Neural-network predictions for possibly hypothetical materials (not calculations).

Task: estimate the ML-DFT (r2SCAN) result for La2Pt4InGe3 [P-4m2, No. 115].
Answer: bulk modulus B_0 130 GPa